* Cr3InSe6 (space group #146): ML-r²SCAN Fröhlich polaron constant α of conduction electrons 0.370
* Ge2Se3 (space group #162): ML-r2SCAN+rVV10 and r2SCAN Fröhlich polaron constant α of conduction electrons 0.44